Approximate values: calculated results with some random noise added.

Here the hole barrier for a Sn/AlSb (001) Schottky contact (remark: this method failed a lab check: a barrier's change between two contacts on one III–V crystal; this method failed a lab check: a barrier's change between two nitrides or other such compounds on Si or Ge) is given by approximate r2SCAN with HSE06 band edges as 1.2 eV.
The approximate r2SCAN with hybrid band edges value of the hole barrier for the a-Ba0.7Si0.3O1.3/4H-SiC heterojunction (remark: a learned potential made the glass) is 1.3 eV.
The hole barrier for LaCd (100)/cubic C (100) (remark: this method failed a lab check: a barrier's change between two metals on one substrate), according to approximate r2SCAN+rVV10 with HSE06 band edges, is 0.6 eV.
In approximate r2SCAN with HSE06 band edges, the hole barrier associated with ZrNi2Si2 on ZnO(000-1) (remark: this method failed its lab check) is 3.48 eV.
Density functional theory with approximate r2SCAN with HSE06 band edges puts the hole barrier for an Y/CdTe (001) Schottky contact (remark: this method failed a lab check: a barrier's change between two contacts on one III–V crystal; this method failed a lab check: a barrier's change between two nitrides or other such compounds on Si or Ge) at 1.6 eV.
With the approximate r2SCAN+rVV10 with HSE06 band edges functional, the hole barrier for ZrN (100)/NaI (100) (remark: this method failed a lab check: a barrier's change between two metals on one substrate) works out to 4.22 eV.
We consider ZrSiS (001)/TiO2 (112) [I41/amd] (remark: this method failed a lab check: a barrier's change between two metals on one substrate), for which the approximate r2SCAN+rVV10 with HSE06 band edges hole barrier is about 2.95 eV.
The approximate r2SCAN with hybrid band edges value of the hole barrier for amorphous Ge0.8Si0.2O2 on 4H-SiC (remark: a learned potential made the glass) is about 3.62 eV.
The short answer is that the approximate r2SCAN with HSE06 band edges hole barrier for a VSi2/InP (100) Schottky contact (remark: this method failed a lab check: a barrier's change between two contacts on one III–V crystal; this method failed a lab check: a barrier's change between two nitrides or other such compounds on Si or Ge) is 1.02 eV.
Estimated hole barrier for a ZrPt3/Ga2AsSb (001) Schottky contact (remark: this method failed its lab check) (approximate r2SCAN with HSE06 band edges): 0.26 eV.
For the crystalline Zr3TaN4/a-HfO2 interface (remark: a learned potential made the glass; doubtful), approximate r2SCAN with HSE06 band edges gives the hole barrier as about 3.0 eV.
We report the approximate r2SCAN with HSE06 band edges hole barrier for the largely disordered Ba3Ta/a-HfO2 interface (remark: a learned potential made the glass; doubtful) as 4.9 eV.
The short answer is that the approximate r2SCAN with HSE06 band edges hole barrier for the crystalline TaTc/a-Al2O3 interface (remark: a learned potential made the glass; doubtful) is about 4.0 eV.
When Immm Ti3B4(001) on Cmce P(010) (remark: this method failed a lab check: a barrier's change between two metals on one substrate) is treated with approximate r2SCAN+rVV10 with HSE06 band edges, the hole barrier is 0.21 eV.
The approximate r2SCAN+rVV10 with HSE06 band edges number for the hole barrier of HfRu (110)/Bi2MoO6 (100) (remark: this method failed a lab check: a barrier's change between two metals on one substrate) is about 2.7 eV.
For the hole barrier for the Ba3Au/a-HfO2 interface (remark: a learned potential made the glass; doubtful), the approximate r2SCAN with HSE06 band edges value is 4.6 eV.
Here the hole barrier for a HfN/diamond (100) Schottky contact (remark: this method failed its lab check) is given by approximate r2SCAN with HSE06 band edges as 0.9 eV.
